Estimates, from a fitted model

For each compound: ML-estimated lattice constant c [Å]; ML-estimated linear thermal expansion coefficient [10⁻⁶/K]
Rh3Sr4Ba3O9F5 (P63mc, no. 186): 9.58 14.3
LaSbS (P63/mmc, no. 194): 9.94 13.7
CsBi(SeO3)2 (P63mc): 12.29 22.0
Ti2KV3O9 (P63/mmc, no. 194): 12.85 11.0
Os3YbSi2 (P6/mmm, no. 191): 4.140 7.1
LiO12Sr4Ta3 (P63mc, no. 186): 13.23 10.6
Nb2AsAl0.07C0.93 (P63/mmc, no. 194): 12.53 8.0
Cr4Al3HoO12 (R32, no. 155): 12.31 6.9